Compound & Theory & Minimum distance across the interface d$_{min}$ [Å] \\
\hline
R-3m BaTiF$_6$(01-12)/P6$_3$/mmc ZrNi$_3$(0001) & ML-r²SCAN+rVV10 & 2.11 \\
Fm-3m BaTe(100)/P4$_2$/nmc ZrO$_2$(001) & ML-r²SCAN+rVV10 & 2.67 \\